According to ML-DFT (r2SCAN), tetragonal O2IrPdSi2 (space group P4mm, no. 99) has an estimated band-gap energy of 0.0 eV. According to ML-r2SCAN+rVV10, amorphous C42Si35H23 at 2.002 g/cm³ (remark: a learned potential made the glass) has an E of 131 GPa. At the ML-RPBE level, tetragonal Rh2MgEr2(201) (space group P4/mbm, no. 127) shows a RPBE-calculated adsorption energy E_ads for OH of -1.7 eV. According to ML-DFT (r2SCAN), monoclinic WSb2O6 (space group P21/c, no. 14) (remark: without LO-TO splitting) has an ω_max(Γ) of 933 cm-1. According to ML-r2SCAN+rVV10, C14H8Mg3N10S6 (space group P-1) has a mh of 10 mₑ. According to ML-hybrid DFT (HSE06), bromine at the bismuth position in monoclinic BiCa2F (space group P21/c, no. 14) (remark: further charges may be stable) has a (-1/0) level relative to the valence band maximum of 1.8 eV. At the ML-r2SCAN with HSE06 band edges level, carbon at the oxygen position in bodieite (Bi2SO10Te2) (in the growth that favours it most) (remark: further charges may be stable) shows a formation energy ΔEf with the Fermi level at the center of the bandgap of 4.9 eV. According to ML-DFT (r2SCAN), hexagonal ordered Sc1.5Al0.5N (space group P63/mmc, no. 194) has a modulus of elasticity in shear of 100 GPa.